compound  space group  theory  remark  result
Pr4Si3S12  R3c  ML-DFT-r2SCAN  -  mh* 2.6 m_0
amorphous Mg68Hf32 oxide  -  ML-r2SCAN+rVV10  a learned potential made the glass  mass density 5.7 g/cc